Machine-learning estimates for materials that may not exist

| Compound | Space group | Method | K_0 [GPa] |
|---|---|---|---|
| Mg5F2 | P63/mmc | ML-r2SCAN meta-GGA | 49 |
| Zn10Al3 | P63/m | ML-r2SCAN meta-GGA | 87 |